Estimated by a model fitted to DFT

Calculations on the Zn-Ta pair (Zn<sub>In</sub>–Ta<sub>In</sub>) in cubic indium oxide with surrogate HSE06 (remark: shallow levels aren't counted) yield a transition level below conduction band (+2/+1) of 2.39 eV. With ML-estimated HSE06, we obtain for the Mn-Mg pair (Mn<sub>Zr</sub>–Mg<sub>Zr</sub>) in ordered Hf<sub>0.5</sub>Zr<sub>0.5</sub>O<sub>2</sub> (space group Pc, #7) (an ordered alloy) a binding energy (positive if they attract) (between neutral defects) of 0.83 eV. Calculations on the Re-F pair (Re<sub>Zn</sub>–F<sub>Se</sub>) in ZnSe (zinc selenide) with ML-predicted HSE06 (remark: shallow levels aren't counted) yield a transition level below conduction band (0/-1) of 0.14 eV. With ML-predicted HSE06, we obtain for the Te-Nb pair (Te<sub>O</sub>–Nb<sub>Hf</sub>) in baddeleyite-type hafnium oxide a binding energy (positive if they attract) (Nb_Hf(-1) + Te_O(0) → Nb_Hf–Te_O(-1)) of 0.83 eV. With surrogate HSE06, we obtain for the Li-Sb pair (Li<sub>i</sub>–Sb<sub>In</sub>) in CuAu-type In<sub>0.5</sub>Ga<sub>0.5</sub>As (an ordered alloy) (remark: shallow levels aren't counted) a transition level above valence band (+3/+1) of 0.42 eV. With ML-HSE06, we obtain for the Se-O pair (Se<sub>As</sub>–O<sub>As</sub>) in GaAs (gallium arsenide) (remark: shallow levels aren't counted) a transition level above valence band (+2/0) of 0.54 eV. With estimated HSE06, we obtain for Al on Ge's site next to a vacancy of Si in zinc-blende SiGe (space group F-43m) (an ordered alloy) a binding energy (positive if they attract) (Al_Ge(-1) + v_Si(+1) + h⁺ → Al_Ge–v_Si(+1)) of 1.11 eV. With ML-predicted r2SCAN, we obtain for Va<sub>P</sub>-mediated S<sub>P</sub> diffusion in InP (indium phosphide) (doubly negative) a migration barrier of 2.34 eV. Calculations on the P-Al pair (P<sub>Zr</sub>–Al<sub>Zr</sub>) in monoclinic zirconia with ML-estimated HSE06 (remark: shallow levels aren't counted) yield a transition level above valence band (-2/-4) of 5.05 eV. With estimated HSE06, we obtain for Al on Zn's site next to Mn on Ga's site in InGaZnO4 (space group P2/m) (an ordered alloy) a binding energy (positive if they attract) (between neutral defects) of 0.08 eV. With ML-HSE06, we obtain for the Co-Cd pair (Co<sub>i</sub>–Cd<sub>Zn</sub>) in ZnO (zinc oxide) a binding energy (positive if they attract) (Cd_Zn(0) + Co_i(+2) → Cd_Zn–Co_i(+2)) of 0.14 eV. With surrogate HSE06, we obtain for the Cu-Cl pair (Cu<sub>i</sub>–Cl<sub>Si</sub>) in Si (silicon) a binding energy (positive if they attract) (Cl_Si(0) + Cu_i(+1) → Cl_Si–Cu_i(+1)) of 1.05 eV. Calculations on the F-Cl pair (F<sub>i</sub>–Cl<sub>i</sub>) in 4H-silicon carbide with ML-estimated HSE06 yield a binding energy (positive if they attract) (Cl_i(+1) + F_i(+1) → Cl_i–F_i(+2)) of 0.62 eV. With ML-HSE06, we obtain for the K-P pair (K<sub>i</sub>–P<sub>C</sub>) in diamond (carbon) a binding energy (positive if they attract) (between neutral defects) of 1.08 eV. Calculations on Ti migration by the interstitial mechanism in BeO (space group P63mc) (wurtzite, charge +4) with estimated r2SCAN yield a migration barrier of 2.3 eV. Calculations on the Cu-C pair (Cu<sub>i</sub>–C<sub>O</sub>) in hexagonal lanthanum oxide with surrogate HSE06 (remark: shallow levels aren't counted) yield a transition level above valence band (+1/0) of 2.85 eV. With estimated HSE06, we obtain for the K-B pair (K<sub>Si</sub>–B<sub>Si</sub>) in β-silicon nitride (space group P6<sub>3</sub>/m, #176) (remark: shallow levels aren't counted) a transition level above valence band (0/-1) of 1.45 eV. With estimated HSE06, we obtain for the Se-Ca pair (Se<sub>S</sub>–Ca<sub>Mo</sub>) in 2H-molybdenum disulfide a binding energy (positive if they attract) (Ca_Mo(0) + Se_S(0) → Ca_Mo–Se_S(0)) of 0.24 eV. Calculations on the H-In pair (H<sub>i</sub>–In<sub>Al</sub>) in rhombohedral lanthanum aluminate with ML-HSE06 (remark: shallow levels aren't counted) yield a transition level below conduction band (+1/-1) of 1.12 eV. With surrogate HSE06, we obtain for O on N's site next to interstitial Co in wurtzite GaN (space group P63mc) (remark: shallow levels aren't counted) a transition level above valence band (+2/0) of 2.96 eV. Calculations on the C-Li pair (C<sub>i</sub>–Li<sub>Ga</sub>) in beta-gallium oxide (space group C2/m, #12) with ML-HSE06 yield a binding energy (positive if they attract) (Li_Ga(-2) + C_i(+2) → Li_Ga–C_i(0)) of 2.9 eV. With ML-predicted HSE06, we obtain for the vacancy-Ag pair (Va<sub>B</sub>–Ag<sub>B</sub>) in BN (boron nitride) (space group F-43m, #216) (remark: shallow levels aren't counted) a transition level above valence band (-1/-2) of 2.73 eV. With ML-estimated HSE06, we obtain for the C-N pair (C<sub>i</sub>–N<sub>Sb</sub>) in GaSb (gallium antimonide) a binding energy (positive if they attract) (N_Sb(0) + C_i(+2) → N_Sb–C_i(+2)) of 1.34 eV. Calculations on Va<sub>Al</sub>-mediated Re<sub>Al</sub> diffusion in AlN (aluminum nitride) (doubly negative) with ML-estimated r2SCAN yield a migration barrier of 2.97 eV.